Estimates only: a machine-learned model predicted what each named method would give, and no value below is a calculation or measurement. Some random noise has been added.

At the ML-predicted HSE06 level, the total vacancy-dopant binding energy for the vacancy-centred InS2V cluster in Ge (remark: all defects neutral) is 5.21 eV.
The entry for the RuAl(110)/spinel-type MgAl2O4(001) stack with a sheet density of 7.7e14 Cl atoms per cm² between the layers (remark: this method failed a lab check: a work of adhesion's change between two substrates) records the ML-predicted r2SCAN+rVV10 work of separation (relaxed separated slabs minus the joined interface, per unit area, with the impurity on its preferred side) as 0.4 J/m².
For the interface between Ta(110) and HfO2(101) (tetragonal zirconia structure) containing C at 7.4 atoms per nm² (remark: this method failed a lab check: a work of adhesion's change between two substrates), the relaxed work of adhesion at the ML-predicted r2SCAN+rVV10 level of theory is about 1.44 J/m².
In this work, the work of separation (relaxed separated slabs minus the joined interface, per unit area, with the impurity on its preferred side) for Nb(110) in contact with Zr-ended CaZrO3(010) (orthorhombic perovskite structure) across an interface containing Mg impurities at 7.0e14 cm⁻² (remark: this method failed a lab check: a work of adhesion's change between two substrates) at the ML-predicted r2SCAN+rVV10 level is 1.6 J/m2.
Modelling a vacancy on the Cd sublattice and the Sb_Te substitutional defect on neighbouring sites in CdTe (F-43m) with ML-predicted HSE06, one finds that the complex binding energy (sum of the two neutral formation energies minus that of the neutral pair) is -0.11 eV.
We report the ML-predicted HSE06 defect-pair binding energy (all species neutral, positive for attraction) for C at a site normally held by B immediately neighbouring one Fe atom in an interstitial position in BN (P63/mmc) as about 1.9 eV.
Entry for the Zn(0001)/Ti-ended 211 MAX-type Ti2AlC(0001) boundary decorated with 10.6 C atoms per square nanometre (remark: this method has passed no lab check, and failed one on pairs that react): ML-predicted r2SCAN+rVV10 relaxed work of separation = 2.25 J/m².
The entry for Al occupying one Ge site paired with the Ru interstitial at nearest-neighbour distance in SiGe records the ML-predicted HSE06 defect binding energy (pair and separate parts all uncharged, positive means bound) as 1.6 eV.
Applied to one Zn atom in an interstitial position located at the SiGe(110)/VGe2 (CrSi2 type) boundary (remark: an idealized interface), ML-predicted r2SCAN gives the segregation energy per atom (most stable interface position minus a position inside the semiconductor) as about -2.0 eV.
Property: pair stabilization energy (energy saved by combining two neutral defects into a neutral complex); system: one Sr atom in place of a host Ge atom and the Y_Ge substitutional defect in adjacent positions in the SiGe, ordered as zinc blende (the real alloy is random) lattice; ML-predicted HSE06 value: about 1.4 eV.
Q: What is the ML-predicted r2SCAN+rVV10 work of adhesion (energy per area to part the interface into relaxed surfaces, leaving the impurity where the energy is lower) for the Rh(111)/baddeleyite-type ZrO2(-111) stack with 1/3 ML of Al between the layers (remark: this method failed a lab check: a work of adhesion's change between two substrates)? A: about 1.54 J/m2.
